Estimates from a network trained on simulations for real and hypothetical materials (not first-principles results).

We ran ML-DFT-r2SCAN on a Ca2BiRuO6(111) slab [No. 14] and found that its surface energy is 0.8 J/m2.

When Na migration by the vacancy mechanism in Na2CdGeSe2Te2 [C2] (charge: 1, path: the easiest) is calculated with ML-HSE06 on a learned potential's paths, the migration barrier is 0.3 eV.

We ran ML-r2SCAN with HSE06 band edges on Se on Rb's site in Rb3Bi7O9Se3 [P63] (remark: further charges may be stable) and found that its transition level above valence band (0/-1) is 1.2 eV.

When a-Si0.57Sc0.23Al0.11La0.09O0.949N0.557 is calculated with an ML model of a learned potential, the density is 3.4 g/cm³.

When Sr4Al5GeAsO12 [No. 82] is calculated with ML-DFT-HSE06, the predicted band gap is 2.9 eV.

We ran ML-r2SCAN+rVV10 on C2/m Al2O3(100) on R-3m KDyS2(10-14) (remark: this method failed a lab check) and found that its work of separation is 0.5 J/m².

When zinc difluoride (ZnF2) [No. 136] is calculated with an ML model of an optimally tuned hybrid with spin-orbit coupling, the predicted band gap is 9.1 eV.

When Ca2OBr2 [No. 11] is calculated with ML-G0W0 with spin-orbit coupling, the predicted band gap is 6.3 eV.

When Ta2SiAs3 [No. 115] is calculated with ML-DFT-r2SCAN, the predicted band gap is 0.0 eV.

When Ca4GeN4 [No. 14] is calculated with ML-DFT-r2SCAN, the bulk modulus is 93 GPa.

When Cs2Pt3HfSe6 [No. 8] is calculated with ML-DFT-r2SCAN, the formation energy is -1.0 eV/atom.

We ran ML-DFT-HSE06 on C24H18N4 [No. 2] and found that its predicted band gap is 2.7 eV.

When In(101) on GaPO4(01−12) (berlinite structure) is calculated with ML-r2SCAN+rVV10 (remark: this method failed a lab check), the work of separation is 0.5 J/m².

When orthorhombic perovskite-structured YAlO3 (010) covered by Mo (110) is calculated with ML-r2SCAN+rVV10 with HSE06 band edges, the electron barrier is 3.5 eV.

When a Zn3Cd3Sb2Te9(011) slab [No. 71] (from the bulk band edges) is calculated with ML-r2SCAN+rVV10, the ionization potential is 5.0 eV.

We ran ML-DFT-HSE06 on BaZrS3 [Pnma] and found that its electronic permittivity is 7.4.

We ran ML-RPBE on the (010) surface of Cu2MgSiS4 [Pmn21] and found that its adsorption energy of OH by RPBE is 1.1 eV.

We ran ML-r2SCAN+rVV10 on a-Si0.53La0.39Hf0.08O1.335N0.313 (remark: a learned potential made the glass) and found that its Young's modulus is 91 GPa.

When Pm-3m Rb3AuO(100) on P63mc GaN(11-20) is calculated with ML-r2SCAN+rVV10 with HSE06 band edges, the valence offset (film less substrate) is 1.1 eV.

When ordered GeTe0.875Se0.125 [No. 160] is calculated with ML-r2SCAN+rVV10, the electron effective mass is 0.22 m_e.

We ran ML-r2SCAN+U on BaMoZr2O8 [No. 12] and found that its hole mass is 2.4 m_e.

When ordered Rb0.75Na0.25Br [No. 65] is calculated with ML-r2SCAN+rVV10, the electron effective mass is 0.4 m_e.

We ran ML-DFT-r2SCAN on Ba2BiGa11O20 [C2/c] (remark: without LO-TO splitting) and found that its highest zone-center phonon is 818 cm-1.

We ran ML-DFT-r2SCAN on amorphous Si50Sn8Se42 (remark: a learned potential made the glass) and found that its static dielectric constant is 12.

We ran an ML model of a dielectric-dependent hybrid + spin-orbit coupling on the junction between SrTi0.75Sn0.25O3 and LaGa0.5Al0.5O3, (001) orientation, at the in-plane lattice constant of AgNbO3 (remark: this method failed a lab check) and found that its electron barrier from the first layer into the second is 1.8 eV.

We ran ML-DFT-r2SCAN on Rb8Rh3O8 [No. 12] (remark: without LO-TO splitting) and found that its highest zone-center phonon is 730 cm-1.

When Ta3Ga on amorphous HfO2 is calculated with ML-DFT-r2SCAN (remark: a learned potential made the glass; this method failed a lab check), the effective work function is 3.8 eV.

We ran ML-DFT-r2SCAN on ZnIn2Ga2 [No. 127] and found that its plasma frequency is 8.2 eV.

When HgBi2TeO3 [I-4] is calculated with ML-r2SCAN and r2SCAN+rVV10, the electronic permittivity is 9.

We ran ML-DFT-r2SCAN on Rb2Li5B7O14 [No. 40] and found that its hole mass is 11 m_e.

We ran ML-DFT-r2SCAN on La5Ni3 [No. 2] and found that its formation energy is -0.2 eV/atom.

We ran ML-r2SCAN+rVV10 on a HgMg2Te2S(100) slab [No. 1] (from the bulk band edges) and found that its ionization potential is 6.0 eV.